Predictions of a model fitted to DFT (not calculations):

ML-r2SCAN+rVV10 with HSE06 band edges run on monolayer MoS2 on NbSe2 (remark: this method failed a lab check) finished: electron Schottky barrier = 1.42 eV
ML-r2SCAN+rVV10 with HSE06 band edges run on MoSi2N4 monolayer supported on Sb(0001) (remark: this method failed a lab check) finished: electron Schottky barrier = 0.59 eV